Machine-learning estimates, not calculations

We ran estimated HSE06 on Cd(Al) diffusing via V(Al) [-4] in AlN (P63mc) (wurtzite) and found that its migration barrier is 2.42 eV.

When the Lu_Zr substitutional defect immediately neighbouring Be substituting for Hf in Hf0.5Zr0.5O2 in hafnia's polar orthorhombic form, with Hf and Zr in alternate (001) planes is calculated with ML-HSE06, the binding energy (positive if they attract) (Be_Hf(+1) + Lu_Zr(0) → Be_Hf–Lu_Zr(+1)) is 1.31 eV.

We ran ML-HSE06 on a complex of Cl substituting for C and substitutional N on the C sublattice in 4H-SiC (P63mc) and found that its charge-conserving binding energy for Cl_C(0) + N_C(+1) → Cl_C–N_C(+1) is 0.28 eV.

When a pair made of lithium at an interstitial site and vanadium at an interstitial site in h-boron nitride is calculated with estimated HSE (remark: shallow levels aren't counted), the E(+2/+1) - E_VBM is 2.5 eV.

We ran estimated HSE06 on a complex of one Li atom in place of a host Ge atom and Zn substituting for Ge at nearest-neighbour separation in zinc-blende SiGe (F-43m) (an ordered alloy) and found that its complex binding energy, Li_Ge(0) + Zn_Ge(-2) → Li_Ge–Zn_Ge(-2) is 0.45 eV.

When Te on the As site paired with interstitial F in zinc-blende AlAs is calculated with ML-predicted HSE06, the binding energy (positive if they attract) (between neutral defects) is 2.4 eV.

We ran ML-estimated HSE06 on C on O's site next to Mg on La's site in hexagonal La2O3 and found that its binding energy associated with C_O(+6) + Mg_La(-1) → C_O–Mg_La(+5) is 2.19 eV.

When a V_Ga vacancy beside indium at a gallium site in wurtzite GaN is calculated with surrogate HSE06 (remark: shallow levels aren't counted), the thermodynamic charge transition level (+1/0) from the valence band is 0.69 eV.

We ran estimated r2SCAN on germanium migration by the vacancy mechanism in BAs (F-43m) (zinc-blende, on B's site, paired with a vacancy of B, charge +2) and found that its migration enthalpy is 4.13 eV.

We ran ML-predicted HSE06 on W on Al's site next to interstitial Cl in α-Al2O3 and found that its binding energy with pair and constituents neutral is 2.31 eV.

We ran ML-HSE06 on a complex of chlorine substituting for oxygen and iron substituting for zirconium in monoclinic ZrO2 (remark: shallow levels aren't counted) and found that its energy of the 0/-1 transition above the valence band top is 3.01 eV.

When Ga in place of one Y atom paired with a Zr_Y substitution in cubic Y2O3 (Ia-3) is calculated with estimated HSE06, the complex binding energy, Ga_Y(+1) + Zr_Y(+1) → Ga_Y–Zr_Y(+2) is 0.04 eV.

When a Ga vacancy beside Ti replacing a Ga atom in zinc-blende GaAs (F-43m) is calculated with ML-estimated HSE06 (remark: shallow levels aren't counted), the thermodynamic charge transition level (-1/-2) from the valence band is 0.57 eV.

We ran ML-HSE06 on the P-on-Si substitution adjacent to the As-on-Hf substitution in hafnon, HfSiO4 (remark: shallow levels aren't counted) and found that its thermodynamic +2/0 level above the valence band is 3.26 eV.

When a C interstitial beside substitutional Hf on the Sn sublattice in rutile SnO2 (P42/mnm) is calculated with ML-HSE06, the reaction energy gain for Hf_Sn(0) + C_i(+2) → Hf_Sn–C_i(+2) is 0.47 eV.

When an empty C lattice site and a single Ni interstitial side by side in C (Fd-3m) is calculated with ML-HSE06, the energy released by the reaction v_C(-1) + Ni_i(-1) → v_C–Ni_i(-2) is 6.01 eV.

We ran ML-estimated HSE06 on a complex of Ga substituting for W and N on the S site in 2H-WS2 (P63/mmc) and found that its binding energy of the complex formed via Ga_W(-1) + N_S(0) → Ga_W–N_S(-1) is 0.1 eV.

We ran ML-estimated HSE06 on the nearest-neighbour configuration of the Be_Ga substitutional defect and the Ta_Ga substitutional defect in beta-Ga2O3 (C2/m) and found that its binding energy for Be_Ga(-1) + Ta_Ga(+1) → Be_Ga–Ta_Ga(0) is 0.59 eV.

We ran ML-r2SCAN on the Au interstitial in the +1 charge state in BeO (wurtzite) and found that its migration barrier is 0.75 eV.

We ran estimated HSE06 on Ti replacing a Hf atom paired with a H atom at an interstitial site in HfO2 (Pca21) (remark: shallow levels aren't counted) and found that its +2/+1 ionization level above the VBM is 0.44 eV.

When substitutional Bi on the Ge site with one N atom in an interstitial position as its nearest neighbour in germanium is calculated with ML-estimated HSE06, the pair binding energy for a Fermi level at mid-gap is 0.58 eV.

We ran estimated HSE06 on the 1NN complex of the C_O substitutional defect with a single Cr interstitial in α-quartz SiO2 (P3221) and found that its equilibrium binding energy at the conduction band's bottom is 0.79 eV.

We ran estimated HSE06 on Lu on Ga's site next to S on Sb's site in GaSb-I (remark: shallow levels aren't counted) and found that its CBM-referenced depth of ε(+1/-1) is 0.09 eV.

When the N_O-Sr_In complex in bixbyite In2O3 is calculated with ML-estimated HSE06, the binding energy of the pair in charge state -1 is -0.17 eV.